Surrogate-model predictions

1. cubic tantalum(110) on a cubic magnesium stannide (111) substrate: estimated r2SCAN+rVV10 (remark: this method failed a lab check: work of separation) ideal work of separation (W_sep) 1.91 J/m2
2. cubic lithium selenide (111) on a tetragonal rubidium azide (100) substrate: estimated r2SCAN+rVV10 ideal work of separation (W_sep) 0.43 J/m2